Neural-network predictions (not simulated directly).

When Ag2FeInO4 (01-12) in P-3m1 (from the bulk band edges) is calculated with ML-HSE, the ionization potential (IP) is 5.99 eV.
We ran ML-r²SCAN on the (20-1) surface of C8H14N2O9Sr in C2/c (from the bulk band edges) and found that its ionization potential (IP) is 6.54 eV.
We ran ML-r²SCAN on Na3ScF6 (100) in P21/c (from the bulk band edges) and found that its ionization potential (IP) is 8.62 eV.
When the (111) surface of Ba6SeS5 in C2/m (from the bulk band edges) is calculated with ML-HSE, the ionization potential (IP) is 4.98 eV.
When the (001) surface of Ba2Tb(BO3)2Cl in P21/m (from the bulk band edges) is calculated with ML-HSE (remark: 4f levels left out), the ionization potential (IP) is 5.98 eV.
We ran ML-HSE on Sr3Al2As4 (110) in C2/c (from the bulk band edges) and found that its ionization potential (IP) is 3.76 eV.
When RaSrZr2O6 (110) in P4/mmm (from the bulk band edges) is calculated with ML-r²SCAN, the ionization potential (IP) is 5.96 eV.
We ran ML-HSE on AgCd2AlSe4 (110) in Pmn21 (from the bulk band edges) and found that its ionization potential (IP) is 6.25 eV.
We ran ML-r²SCAN on the (100) surface of PtMgS in Pca21 (from the bulk band edges) and found that its ionization potential (IP) is 4.60 eV.
We ran ML-r2SCAN+rVV10 on SrCO3 (001) in C2/c (from the bulk band edges) and found that its ionization potential (IP) is 6.03 eV.
When Ba3SrPb8Se12 (211) in I23 (from the bulk band edges) is calculated with ML-r²SCAN, the ionization potential (IP) is 4.77 eV.
We ran ML-HSE on the (011) surface of Ba2InScO5 in Imma (from the bulk band edges) and found that its ionization potential (IP) is 4.02 eV.
We ran ML-r2SCAN+rVV10 on CaBrCl (001) in Pnma (from the bulk band edges) and found that its ionization potential (IP) is 7.87 eV.
We ran ML-HSE on RaSnTi3O9 (11-20) in P-6c2 (from the bulk band edges) and found that its ionization potential (IP) is 8.26 eV.
We ran ML-HSE on Ni2TiO4 (001) in P4322 (from the bulk band edges) and found that its ionization potential (IP) is 6.45 eV.
We ran ML-r2SCAN+U on the (010) surface of Co(VO)2(MoO4)2 in P21/c (from the bulk band edges) and found that its ionization potential (IP) is 6.30 eV.